an ML model of a dielectric-dependent hybrid + spin-orbit coupling gives the junction between β-Ga$_{0.75}$Al$_{1.25}$O$_{3}$ and β-Al$_{0.75}$In$_{0.5}$Ga$_{0.75}$O$_{3}$, (010) orientation, at the in-plane lattice constant of β-Al$_{0.5}$In$_{0.25}$Ga$_{1.25}$O$_{3}$ (remark: this method failed a lab check) a valence band offset ΔE$_{v}$ (positive if lower in β-Al$_{0.75}$In$_{0.5}$Ga$_{0.75}$O$_{3}$) of -0.10 eV. an ML model of a dielectric-dependent hybrid + spin-orbit coupling gives the junction between Ca$_{0.5}$Sr$_{0.5}$SnO$_{3}$ and AgNbO$_{3}$, (001) orientation, at the in-plane lattice constant of Ba$_{0.5}$Pb$_{0.5}$Ti$_{0.25}$Ge$_{0.75}$O$_{3}$ (remark: this method failed a lab check) a valence band offset ΔE$_{v}$ (positive if lower in AgNbO$_{3}$) of -1.54 eV.